Machine-learning estimates, not calculations

a film of cubic YSb (100) on hexagonal LaGa2 (0001) was studied in estimated r2SCAN+rVV10, where its work per unit area to separate the interface into two free surfaces equals 1.4 J m⁻².
Within estimated r2SCAN+rVV10, Pa-3 FeS2(100) on Pnma CaTiO3(010) is found to have a work per unit area to separate the interface into two free surfaces of 0.9 J m⁻².